tetragonal PrHo3Zr6N12 (space group P4/nmm, No. 129) was studied in ML-DD-r²SCANH (remark: 4f levels left out), where its estimated energy gap equals 0.9 eV.

triclinic Na2MgHgF6 (space group P1, No. 1) was studied in ML-HSE, where its estimated energy gap equals 4.7 eV.

hexagonal K3Ba3Mn9Fe3IrF40 (space group P63, No. 173) was studied in ML-HSE, where its estimated energy gap equals 2.2 eV.

Within ML-HSE, trigonal Bi2Ni3S6 (space group P-3m1, No. 164) is found to have an estimated energy gap of 1.1 eV.

monoclinic Ge2O(BO3)2 (space group C2, No. 5) was studied in ML-HSEsol, where its estimated energy gap equals 6.4 eV.

Within ML-HSE, orthorhombic PtOsH3 (space group Cmcm, No. 63) is found to have an estimated energy gap of 0.0 eV.

monoclinic CSNF5 (space group Cm, No. 8) was studied in ML-HSE06+D3, where its estimated energy gap equals 7.4 eV.

Within ML-G0W0 with spin-orbit coupling, monoclinic Cs6AlGaSb4 (space group Cm, No. 8) is found to have an estimated energy gap of 1.7 eV.

cubic RuMgAlSn (space group F-43m, No. 216) was studied in ML-HSE, where its estimated energy gap equals 0.0 eV.

Within ML-HSE, rhombohedral Rb4Hg3F12 (space group R-3m, No. 166) is found to have an estimated energy gap of 0.0 eV.

Within ML-HSE, Lu3Mg3Al3N8 (space group Cmme) is found to have an estimated energy gap of 2.7 eV.

monoclinic Cs2TlInTe4 (space group C2, No. 5) was studied in ML-GW (G0W0@r²SCAN), where its estimated energy gap equals 2.1 eV.

Within an ML model of an optimally tuned hybrid with spin-orbit coupling, monoclinic LiAsMoO6 (space group Cm, No. 8) is found to have an estimated energy gap of 4.3 eV.

orthorhombic AgNaGa2Te2Se2 (space group Ibam, No. 72) was studied in ML-DD-r²SCANH with spin-orbit coupling, where its estimated energy gap equals 1.7 eV.

rhombohedral Tl4Y3CeS8 (space group R-3m, No. 166) was studied in ML-HSE, where its estimated energy gap equals 2.4 eV.

Within ML-HSE, monoclinic Cs2Hg2ZnSiSe6 (space group C2/c, No. 15) is found to have an estimated energy gap of 2.3 eV.

Within ML-HSE, tetragonal RhTiSbO6 (space group P42nm, No. 102) is found to have an estimated energy gap of 2.7 eV.

tetragonal La2ZrNi3Ge4 (space group P-4m2, No. 115) was studied in ML-HSE, where its estimated energy gap equals 0.0 eV.

Within ML-HSE, orthorhombic Li2MgSI2 (space group Pbcm, No. 57) is found to have an estimated energy gap of 4.7 eV.

monoclinic Co2Rh (space group C2/m, No. 12) was studied in ML-HSE, where its estimated energy gap equals 0.0 eV.

Within ML-HSE, Cu3Zn2O5 (space group P-1) is found to have an estimated energy gap of 2.8 eV.

monoclinic KTl2InCl4 (space group P2/m, No. 10) was studied in ML-HSE, where its estimated energy gap equals 2.5 eV.

Within ML-HSE, MgW2O7 (space group P1) is found to have an estimated energy gap of 3.3 eV.

Within ML-HSE, orthorhombic Mg4Ti3MnO16 (space group Cmmm, No. 65) is found to have an estimated energy gap of 1.9 eV.

Within ML-HSE, triclinic C17H14NOP (space group P-1, No. 2) is found to have an estimated energy gap of 4.0 eV.

monoclinic Al24GeSi5O48 (space group P2/m, No. 10) was studied in ML-HSE, where its estimated energy gap equals 5.9 eV.

Within ML-HSE, triclinic B16H12N2O6Co (space group P-1, No. 2) is found to have an estimated energy gap of 3.6 eV.

Within ML-HSE, tetragonal AgMg2InTe4 (space group I-42m, No. 121) is found to have an estimated energy gap of 2.1 eV.

tetragonal GeS (space group P4/nmm, No. 129) was studied in ML-HSE, where its estimated energy gap equals 0.9 eV.

Within ML-GW (G0W0@HSE06), orthorhombic CoAsS (space group Pca21, No. 29) is found to have an estimated energy gap of 1.6 eV.

Within ML-HSE, tetragonal BaCd2ZnTe4 (space group I-4, No. 82) is found to have an estimated energy gap of 1.6 eV.

Within ML-GW (G0W0@r²SCAN), rhombohedral Bi15ScZr16O56 (space group R-3m, No. 166) is found to have an estimated energy gap of 4.0 eV.